Estimates, from a fitted model

For each compound: ML-estimated stiffness coefficient C44 [GPa]; ML-estimated formation enthalpy [eV/atom]; ML-estimated Debye temperature [K]; ML-estimated mean atomic volume [Å³ per atom]
ZnH2: 14 0.04 326 11.1
LuMg2B2C: 90 -0.46 571 12.8
Mg0.03Ag0.97CoO2.058: 21 -0.98 373 10.9
YSn (Pm-3m): 33 -0.86 277 27
SiMo5C2: 130 -0.23 503 12.5
Hf3PdS2O14: 41 -2.40 350 13.9
LiTaSe3: 20 -1.00 202 22
Al4C2.9N0.1: 110 -0.34 805 11.4
Lu0.97Yb0.03: 29 -0.10 179 30
MgIrCl6: 11 -1.13 185 23
La1.98Sr0.02ZnO4: 54 -3.18 377 15.0
CdAgF3: 15 -1.87 249 14.2
Mg6Cd2In3: 21 -0.14 228 22
Ge0.95Si0.05: 60 -0.03 370 23
MgRh8: 160 -0.12 453 14.0
Y0.41La0.59 (P63/mmc): 17 -0.06 167 35
SrMgC2O6: 34 -2.43 492 11.3
CdCl: 10 -0.98 160 26
ZnIF (P4/nmm): 8 -1.64 180 23
In0.9975P0.0025: 5.0 -0.05 108 26
Pd2AlSi: 69 -0.72 300 14.0
Ca6Y3P7: 40 -1.48 381 24
H6PdCl8: 5.3 -0.70 181 18.5
TaS2F (Pm-3m): 17 -1.70 234 20
TiW2Se8: 12 -0.49 169 25
Yb3In4: 36 -0.54 195 27
Cd2Ni: 25 -0.06 235 18.1
GeB2Mo5: 160 -0.36 484 12.7
Na6O17Si4Sm4: 48 -3.15 453 13.3
Yb3NdMg3Ga12: 48 -0.49 289 19.8
cubic K2PdBr6: 9 -1.12 143 30
HgBr0.75Cl0.25: 8 -0.56 108 29